Estimates for ideal, clean interfaces

crystal  theory  remark  work of separation [J/m²]
La (111) coating on ZrSi (210)  estimated r2SCAN+rVV10  this method has passed no lab check, and failed one on pairs that react  2.25
hexagonal Hf (101̄0) on cubic ZrIr₃ (100)  estimated r2SCAN+rVV10  -  6.01
cubic NbO (110) on cubic Co₂MnSn (110)  estimated r2SCAN+rVV10  -  2.88
P63/mmc Tc(0001) on I4/mmm TiH2(101)  estimated r2SCAN+rVV10  -  3.55
Fm-3m NbN(100) on Fd-3m TiW(100) [bcc (100)]  estimated r2SCAN+rVV10  -  5.45
hexagonal LaGa₂ (101̄2) on tetragonal SrTiN₂ (001)  estimated r2SCAN+rVV10  this method failed a lab check: work of separation  1.01
tetragonal LaSF (101) on monoclinic NdB₃O₆ (101̄)  estimated r2SCAN+rVV10  -  0.68
cubic Dy₂O₃ (110) on trigonal La₂O₃ (011̄1)  estimated r2SCAN+rVV10  -  1.43
orthorhombic NbB (001) on tetragonal Ba₃In₂O₆ (001)  estimated r2SCAN+rVV10  this method failed a lab check: work of separation  2.18
cubic NbRh₃ (100) on cubic AuZn (111)  estimated r2SCAN+rVV10  -  3.75
Fm-3m ZrB12(110) on Pm-3m Cu3Au(110)  estimated r2SCAN+rVV10  -  3.57
cubic Rh (111) on cubic SrTiO₃ (100)  estimated r2SCAN+rVV10  this method failed a lab check: work of separation  1.72
cubic TbAs (100) on hexagonal NbSi₂ (0001)  estimated r2SCAN+rVV10  -  1.71
tetragonal BaTiO₃ (210) on GaSe (0001) (P6₃/mmc)  estimated r2SCAN+rVV10  -  0.32
rhombohedral Ni₃Se₂ (101̄1) on cubic CoGa (110)  estimated r2SCAN+rVV10  -  1.86
orthorhombic NiGe (001) on trigonal Ta₂N (101̄0)  estimated r2SCAN+rVV10  -  3.13
cubic ZrB₁₂ (110) on orthorhombic Ru₂Si (100)  estimated r2SCAN+rVV10  -  4.9
P-62m TaN(10-10) on P4/mmm TiAl(101)  estimated r2SCAN+rVV10  -  5.73
Pm-3m ScPt3(100) on P-421c Pd4S(001)  estimated r2SCAN+rVV10  -  3.77
cubic Ni (111) on tetragonal CuAlSe₂ (101)  estimated r2SCAN+rVV10  this method failed a lab check: work of separation  1.73
orthorhombic MoP₂ (111) on cubic LuRh₂ (111)  estimated r2SCAN+rVV10  -  3.61
cubic Ag (111) on rhombohedral Sb₂Te₂Se (0001)  estimated r2SCAN+rVV10  this method failed a lab check: work of separation  0.67
hexagonal AlTi₄N₃ (0001) on hexagonal RhTe (101̄1)  estimated r2SCAN+rVV10  -  3.94
cubic MgAu (100) on trigonal SrMg₂Sb₂ (101̄1)  estimated r2SCAN+rVV10  this method failed a lab check: work of separation  1.14
cubic Ir (111) on trigonal SiO₂ (101̄1)  estimated r2SCAN+rVV10  this method failed a lab check: work of separation  2.34
I4/m Nb5Te4(110) on P4/mbm Mo3B2(110)  estimated r2SCAN+rVV10  -  2.33
hexagonal TaB₂ (101̄1) on tetragonal Ta₂Se (001)  estimated r2SCAN+rVV10  -  0.62
cubic NbO (100) on cubic ZrIr₃ (100)  estimated r2SCAN+rVV10  -  5.5
rhombohedral Ga₂O₃ (0001) on orthorhombic BaPdS₂ (110)  estimated r2SCAN+rVV10  -  1.06
cubic CdS (110) on orthorhombic SrZrO₃ (001)  estimated r2SCAN+rVV10  -  1.07
rhombohedral PdCoO₂ (011̄5) on hexagonal Be (0001)  estimated r2SCAN+rVV10  -  3.48
hexagonal Ti (0001) on cubic SrF₂ (110)  estimated r2SCAN+rVV10  this method failed a lab check: work of separation  0.85